Rough figures, taken from calculations and perturbed at random

crystal; space group; case; method; remark; result
gallium(III) nitride; -; beryllium–vacancy complex (Be_Ga–V_Ga); approximate HSE; "Be_Ga–v_Ga(-4) may not be converged; Be_Ga–v_Ga can rearrange into a lower defect"; complex binding energy (positive = bound) for (Be_Ga–V_Ga)⁻⁴ from Be_Ga⁻¹ + V_Ga⁻³ -1.45 eV
silicon; -; arsenic–antimony complex (As_Si–Sb_Si); approximate HSE; -; complex binding energy (positive = bound) for (As_Si–Sb_Si)⁺¹ from As_Si⁺¹ + Sb_Si⁺¹ + e⁻ -0.37 eV
sapphire (aluminum oxide); -; hafnium–yttrium complex (Hf_Al–Y_Al); approximate HSE; -; complex binding energy (positive = bound) for (Hf_Al–Y_Al)⁻¹ from Hf_Al⁻¹ + Y_Al⁰ 0.7 eV
alpha-quartz germania; P3_121; yttrium–vacancy complex (Y_Ge–V_O); approximate HSE; "a lower state of Y_Ge–v_O(+2) may be missing; Y_Ge can rearrange into a lower defect"; complex binding energy (positive = bound) for (Y_Ge–V_O)⁺² from Y_Ge⁰ + V_O⁺² 1.84 eV
HZO; Pc; strontium–tantalum complex (Sr_Hf–Ta_Hf), an ordered alloy; approximate HSE; "Sr_Hf–Ta_Hf(-6) can rearrange into a lower defect; some electrons of Sr_Hf–Ta_Hf(-6) may be the host's own; Sr_Hf–Ta_Hf(-6) may not be converged; some electrons of Ta_Hf(-4) may be the host's own"; complex binding energy (positive = bound) for (Sr_Hf–Ta_Hf)⁻⁶ from Sr_Hf⁻² + Ta_Hf⁻⁴ -0.89 eV
4H-silicon carbide; P6_3mc; aluminum substituting for silicon adjacent to vanadium substituting for silicon; approximate HSE; -; complex binding energy (positive = bound) for (Al_Si–vanadium_Si)⁻¹ from Al_Si⁻¹ + vanadium_Si⁰ 0.12 eV
cadmium telluride; -; magnesium hopping between interstitial positions, doubly positive; approximate HSE; -; migration barrier for 3D percolation 0.79 eV
titania; I4_1/amd; beryllium hopping between interstitial positions, anatase, doubly positive; approximate HSE; -; migration barrier for 3D percolation 1.86 eV
indium(III) phosphide; -; tin–vacancy complex (Sn_In–V_In); approximate HSE; "Sn_In–v_In(+1) can rearrange into a lower defect; Sn_In–v_In(0) can rearrange into a lower defect; Sn_In–v_In can rearrange into a lower defect"; trap level Et − Ev (+1/0) 0.42 eV
gallium(III) arsenide; -; migration of the N_As–V_As pair, singly positive; approximate HSE; -; migration barrier for 3D percolation 2.75 eV
Si2N2O; Cmc21; Ru migration by the interstitial mechanism, orthorhombic, charge +1, unpaired electrons: 3; approximate r²SCAN; -; migration energy barrier along the [0 0 1] direction 0.89 eV
hafnia; Pca2_1; magnesium–magnesium complex (Mg_Hf–Mg_Hf); approximate HSE; Mg_Hf–Mg_Hf(-4) may not be converged; complex binding energy (positive = bound) for (Mg_Hf–Mg_Hf)⁻⁴ from Mg_Hf⁻² + Mg_Hf⁻² -0.89 eV
cubic boron nitride; -; carbon–sulfur complex (C_N–S_N); approximate HSE; -; donor ionization energy (+1/0) 5.34 eV
IGZO; P2/m; tin hopping between interstitial positions, ordered crystalline, net charge +4; approximate r²SCAN; In r2SCAN a form with the displaced host atom further from the guest, or the host further rearranged, lies up to 0.9 eV below the lowest compact form; migration energy barrier along the [0 1 0] direction 1.79 eV
monoclinic zirconium dioxide; P2_1/c; gallium–strontium complex (Ga_Zr–Sr_Zr); approximate HSE; -; complex binding energy (positive = bound) for (Ga_Zr–Sr_Zr)⁻³ from Ga_Zr⁻¹ + Sr_Zr⁻² 0.07 eV
low quartz (silicon dioxide); -; gallium–phosphorus complex (Ga_Si–P_Si); approximate HSE; the host may rearrange around Ga_Si–P_Si(-2); trap depth Ec − Et (0/-2) 0.44 eV
2H-MoS2; P63/mmc; Re on Mo's site next to a vacancy of S; approximate HSE; the donor level of Re_Mo is probably too deep; complex binding energy (positive = bound) for neutral defects 1.06 eV
aluminum nitride; -; tin hopping between interstitial positions, net charge +4; approximate HSE; "r2SCAN's barrier changed by -0.40 eV from the smaller supercell to the larger, so it may not be converged in the cell's size; In r2SCAN a form with the displaced host atom further from the guest, or the host further rearranged, lies up to 0.5 eV below the lowest compact form"; migration barrier in the (0 0 1) plane 2.15 eV
β-gallium(III) oxide; -; carbon–magnesium complex (C_O–Mg_Ga); approximate HSE; the host may rearrange around C_O–Mg_Ga(+1); trap level Et − Ev (+1/0) 2.79 eV
magnesia; -; oxygen-site vacancy (V_O); approximate HSE; -; trap level Et − Ev (+1/0) 3.81 eV
Y2O3; Ia-3; He migration by the interstitial mechanism, bixbyite, charge 0; approximate r²SCAN; -; migration barrier for 3D percolation 0.46 eV
CuAu-I ordered InGaAs2; P-4m2; beryllium–vacancy complex (Be_Ga–V_Ga), an ordered alloy; approximate HSE; "Be_Ga–v_Ga(-1) can rearrange into a lower defect; Be_Ga–v_Ga can rearrange into a lower defect"; trap depth Ec − Et (-1/-2) 0.55 eV
bixbyite indium(III) oxide; -; carbon substituting for oxygen (C_O); approximate HSE; the host may rearrange around C_O(+4); trap level Et − Ev (+4/+2) 2.32 eV
fluorite calcium fluoride; -; yttrium–vacancy complex (Y_Ca–V_Ca); approximate HSE; -; acceptor ionization energy (0/-1) 1.57 eV